Machine-learning estimates, not calculations

{"formula": "monoclinic HfO2", "sg": "P21/c, No. 14", "case": "defect pair of the beryllium interstitial and indium at the hafnium position", "xc": "ML-predicted HSE06", "remark": "shallow levels aren't counted", "transition level above valence band (-2/-3) [eV]": 5.63}
{"formula": "ZrHfO4", "sg": "Pc, No. 7", "case": "defect pair of lithium at the hafnium position and aluminum at the zirconium position, ordered alloy structure", "xc": "estimated HSE06", "binding energy (positive if they attract) (Al_Zr(0) + Li_Hf(0) → Al_Zr–Li_Hf(0)) [eV]": 1.31}
{"formula": "zinc blende SiGe", "case": "defect pair of the beryllium interstitial and boron at the silicon position, ordered alloy structure", "xc": "ML-estimated HSE06", "binding energy (positive if they attract) (B_Si(-1) + Be_i(+2) → B_Si–Be_i(+1)) [eV]": 0.97}
{"formula": "α-Al2O3", "sg": "R-3c", "case": "Ti on Al's site next to W on Al's site", "xc": "estimated HSE06", "binding energy (positive if they attract) (Ti_Al(+1) + W_Al(+2) → Ti_Al–W_Al(+3)) [eV]": -0.78}
{"formula": "Si-I", "case": "defect pair of the lithium interstitial and a substitutional lutetium dopant", "xc": "ML-estimated HSE06", "binding energy (positive if they attract) (between neutral defects) [eV]": 1.4}
{"formula": "c-BN", "case": "defect pair of tin at the boron position and fluorine at the nitrogen position", "xc": "estimated HSE06", "binding energy (positive if they attract) (F_N(0) + Sn_B(-1) → F_N–Sn_B(-1)) [eV]": 4.47}
{"formula": "4H-SiC", "case": "defect pair of titanium at the carbon position and gallium at the silicon position", "xc": "surrogate HSE06", "remark": "shallow levels aren't counted", "transition level below conduction band (0/-1) [eV]": 1.34}
{"formula": "rutile GeO2", "sg": "P42/mnm", "case": "Mo on Ge's site next to Sn on Ge's site", "xc": "ML-HSE06", "binding energy (positive if they attract) (Mo_Ge(+2) + Sn_Ge(0) → Mo_Ge–Sn_Ge(+2)) [eV]": 0.06}
{"formula": "wurtzite AlN", "case": "defect pair of a nitrogen self-interstitial and molybdenum at the aluminum position", "xc": "ML-predicted HSE06", "binding energy (positive if they attract) (Mo_Al(+1) + N_i(0) → Mo_Al–N_i(+1)) [eV]": 1.92}
{"formula": "zinc blende BAs", "sg": "F-43m, No. 216", "case": "diffusion of boron-site beryllium via boron vacancies, net charge -4", "xc": "estimated r2SCAN", "migration barrier [eV]": 3.4}
{"formula": "α-quartz SiO2", "case": "defect pair of an oxygen self-interstitial and the fluorine interstitial", "xc": "estimated HSE06", "binding energy (positive if they attract) (F_i(0) + O_i(+1) → F_i–O_i(+1)) [eV]": 1.4}
{"formula": "monoclinic ZrO2", "sg": "P21/c", "case": "Sr on Zr's site next to a vacancy of Zr", "xc": "ML-HSE06", "binding energy (positive if they attract) (Sr_Zr(0) + v_Zr(0) → Sr_Zr–v_Zr(0)) [eV]": 1.67}